Machine-learning estimates, not calculations

Compound  Method  Remark  Work of separation [J/m²]
CaHCl (001) [P4/nmm]/SrCuAs (10$\bar{1}$0) [P6$_3$/mmc]  ML-r2SCAN+rVV10  -  0.31
P-62m Pt2Ge(11-21) on Pnma TlF3(010)  ML-r2SCAN+rVV10  this method failed a lab check: work of separation  1.07
RuO$_2$ (100) [P4$_2$/mnm]/MgAg (111) [Pm$\bar{3}$m]  ML-r2SCAN+rVV10  -  2.55
SnSe (010) [Cmcm]/HfGeO$_4$ (001) [I4$_1$/a]  ML-r2SCAN+rVV10  -  0.34
Co$_2$MnGa (100) [Fm$\bar{3}$m]/Sr$_3$Ti$_2$O$_7$ (001) [I4/mmm]  ML-r2SCAN+rVV10  this method failed a lab check: work of separation  1.68
Ba$_5$Nb$_4$O$_{15}$ (0001) [P$\bar{3}$m1]/Ba$_3$As$_2$O$_8$ (0001) [R$\bar{3}$m]  ML-r2SCAN+rVV10  -  1.52
Pnma MoGe2(101) on Pmn21 Cu2HgSiSe4(110)  ML-r2SCAN+rVV10  this method failed a lab check: work of separation  1.33
Mo$_5$Si$_3$ (110) [I4/mcm]/ScSi (001) [Cmcm]  ML-r2SCAN+rVV10  -  2.97
P4/mmm TiAl(001) on Pm-3m TbHg(110)  ML-r2SCAN+rVV10  -  3.07
TiW (110) [Fd$\bar{3}$m] [bcc (110)]/CuSe$_2$ (010) [Pnnm]  ML-r2SCAN+rVV10  -  3.73
Pm-3n Mo3Si(110) on P-43n Ag3PO4(110)  ML-r2SCAN+rVV10  this method failed a lab check: work of separation  3.09
Pnnm CrB4(100) on Fm-3m Pt(100)  ML-r2SCAN+rVV10  -  5.17